Rough figures, taken from calculations and perturbed at random

m-HfO<sub>2</sub>, nitrogen at an interstitial site adjacent to nitrogen at an interstitial site by approximate HSE06 → (1−/2−) thermodynamic transition level above the valence band edge 3.27 eV